Calculated results with some random noise added

## wurtzite AlN (space group P63mc), Ga on Al's site next to S on N's site
approximate HSE results
binding energy for neutral pair from neutral constituents (> 0 is attractive): 0.43 eV

## GaN, lithium–lithium defect pair (Li_Ga–Li_Ga)
approximate HSE results
remark: Li_Ga–Li_Ga(-4) may not be converged
transition level (3-/4-) above Ev: 2.38 eV

## NTa (space group P-6m2), magnesium–vacancy pair moving on the tantalum sublattice, WC-type
approximate r²SCAN results
energy barrier for migration within the (0 0 1) plane: 2.87 eV

## cassiterite (O2Sn), nitrogen–antimony defect pair (N_O–Sb_Sn)
approximate HSE results
binding energy for (N_O–Sb_Sn) (q = +1) formed from N_O (q = 0) + Sb_Sn (q = +1) (> 0 is attractive): 0.2 eV

## zinc-blende SiGe (space group F-43m), B on Ge's site next to B on Ge's site, an ordered alloy
approximate HSE results
binding energy for neutral pair from neutral constituents (> 0 is attractive): -0.38 eV

## HfO4Zr (space group Pc), strontium–tantalum defect pair (Sr_Hf–Ta_Hf), an ordered alloy
approximate HSE results
remark: the host may rearrange around Sr_Hf–Ta_Hf(+1)
transition level (1+/1-) above Ev: 1.06 eV

## beta-N4Si3 (space group P6_3/m), carbon–magnesium defect pair (C_N–Mg_Si)
approximate HSE results
remark: C_N–Mg_Si can rearrange into a lower defect
binding energy for (C_N–Mg_Si) (q = +1) formed from C_N (q = +1) + Mg_Si (q = 0) (> 0 is attractive): 1.17 eV

## TeZn, nitrogen–hydrogen defect pair (N_Te–H_i)
approximate HSE results
remark: the host may rearrange around N_Te–H_i(-2)
transition level (0/2-) above Ev: 1.73 eV

## GaSb, diffusion of interstitial platinum, neutral
approximate HSE results
three-dimensional migration energy: 0.6 eV

## Si, platinum–lithium defect pair (Pt_Si–Li_i)
approximate HSE results
acceptor ionization energy (0/1-): 0.83 eV

## OSn (space group P4/nmm), diffusion of interstitial helium, tetragonal, neutral
approximate r²SCAN results
energy barrier for migration within the (0 0 1) plane: 1 eV

## GaInO4Zn (space group P2/m), hafnium–oxygen defect pair (Hf_In–O_i), an ordered alloy
approximate HSE results
binding energy for (Hf_In–O_i) (q = +2) formed from Hf_In (q = +1) + O_i (q = +1) (> 0 is attractive): 0.21 eV

## 4H-CSi, scandium–silicon defect pair (Sc_Si–Si_C)
approximate HSE results
binding energy for (Sc_Si–Si_C) (q = +3) formed from Sc_Si (q = 0) + Si_C (q = +1) + 2 h⁺ (> 0 is attractive): 2.95 eV

## theta-Al2O3 (space group C2/m), hafnium–magnesium defect pair (Hf_Al–Mg_Al)
approximate HSE results
binding energy for Fermi energy at the valence band edge (> 0 is attractive): -0.11 eV

## m-HfO2, tin–nitrogen defect pair (Sn_Hf–N_i)
approximate HSE results
remark: Sn_Hf–N_i(+5) may not be converged
transition level (5+/3+) above Ev: 0.57 eV

## α-quartz O2Si (space group P3_221), carbon–lithium defect pair (C_O–Li_i)
approximate HSE results
binding energy for (C_O–Li_i) (q = -1) formed from C_O (q = -2) + Li_i (q = +1) (> 0 is attractive): 3.15 eV

## O3Sc2 (space group Ia-3), boron–vacancy pair moving on the scandium sublattice, bixbyite, -3 charge state
approximate HSE results
three-dimensional migration energy: 3.28 eV

## monoclinic O2Zr (space group P2_1/c), nitrogen–yttrium defect pair (N_O–Y_Zr)
approximate HSE results
binding energy for neutral pair from neutral constituents (> 0 is attractive): 2.29 eV

## anatase (O2Ti), aluminum–niobium defect pair (Al_Ti–Nb_Ti)
approximate HSE results
donor ionization energy (1+/0): 2.77 eV

## β-Ga2O3 (space group C2/m), Mg on Ga's site next to a vacancy of O
approximate HSE results
binding energy for Fermi energy at the conduction band edge (> 0 is attractive): 0.21 eV

## CdTe, sodium–hydrogen defect pair (Na_Cd–H_i)
approximate HSE results
binding energy for (Na_Cd–H_i) (q = 0) formed from Na_Cd (q = -1) + H_i (q = +1) (> 0 is attractive): 0.43 eV

## cubic O3Y2, fluorine–nitrogen defect pair (F_O–N_O)
approximate HSE results
donor level (1+/0) above Ev: 2.03 eV

## hafnon (HfO4Si), nitrogen replacing oxygen (N_O)
approximate HSE results
double donor level (2+/1+) above Ev: 0.67 eV

## OZn, copper–sodium defect pair (Cu_Zn–Na_Zn)
approximate HSE results
acceptor ionization energy (0/1-): 0.89 eV